Machine-learning estimates, not calculations

estimated HSE06 hybrid DFT predicts that Sr on Si's site next to interstitial F in alpha-quartz SiO2 (P3221) (remark: shallow levels aren't counted) has a (-1/-2) double acceptor level below the conduction band of 4.03 eV.

surrogate HSE06 hybrid DFT gives a defect pair of a substitutional Se dopant and a Na interstitial defect in diamond cubic silicon an E_b (positive means attraction) for Se_Si^0 + Na_i^+1 ⇌ (Se_Si-Na_i)^+1 of 0.48 eV.

estimated HSE06 hybrid DFT gives a defect pair of Be at the Al position and Y at the Al position in α-aluminum oxide (#167) an E_b (positive means attraction) for Fermi energy at the valence band edge of 0.26 eV.

estimated HSE06 hybrid DFT gives O on C's site next to Pt on C's site in C (Fd-3m) an E_b (positive means attraction) for O_C^+1 + Pt_C^+1 ⇌ (O_C-Pt_C)^+2 of 2.83 eV.

ML-predicted HSE06 hybrid DFT gives a defect pair of Mn at the W position and Mo at the W position in 2H-tungsten diselenide (remark: shallow levels aren't counted) a (0/-1) acceptor level above the valence band of 1.04 eV.

ML-HSE06 hybrid DFT predicts that a defect pair of Be at the Ge position and Mo at the Ge position in α-quartz germania (#152) has an E_b (positive means attraction) for neutral defects of 3.83 eV.

surrogate HSE06 hybrid DFT predicts that Mn on Cu's site next to a vacancy of Cu in Cu2O (Pn-3m) (remark: shallow levels aren't counted) has a (0/-1) acceptor level above the valence band of 1.98 eV.

ML-HSE06 hybrid DFT gives a defect pair of Si at the Ti position and a H interstitial defect in rutile titania (#136) an E_b (positive means attraction) for Si_Ti^0 + H_i^0 ⇌ (Si_Ti-H_i)^0 of 0.16 eV.